Estimated by a model fitted to DFT

{"formula": "Pnma PtSi(101) on R-3 SbI3(01-12)", "xc": "estimated r²SCAN+rVV10", "remark": "this method failed a lab check: work of separation", "work of separation [J/m²]": 1.01}
{"formula": "TaMoN (001) deposited on vanadium aluminum carbide (10-10)", "xc": "estimated r²SCAN+rVV10", "work of separation [J/m²]": 1.37}
{"formula": "V6Si5 (011) deposited on hafnium disilicide (021)", "xc": "estimated r²SCAN+rVV10", "work of separation [J/m²]": 2.83}
{"formula": "SrPd5 (10-10) deposited on LaCu2 (10-11)", "xc": "estimated r²SCAN+rVV10", "work of separation [J/m²]": 3.78}
{"formula": "silver (100) deposited on hafnium dodecaboride (100)", "xc": "estimated r²SCAN+rVV10", "work of separation [J/m²]": 2.12}
{"formula": "platinum manganese (001) deposited on rubidium azide (001)", "xc": "estimated r²SCAN+rVV10", "remark": "this method failed a lab check: work of separation", "work of separation [J/m²]": 1.51}
{"formula": "chromium dioxide (101) deposited on LaMg3 (111)", "xc": "estimated r²SCAN+rVV10", "work of separation [J/m²]": 4.01}
{"formula": "tantalum tetratelluride (100) deposited on tantalum hemicarbide (10-10)", "xc": "estimated r²SCAN+rVV10", "work of separation [J/m²]": 2.65}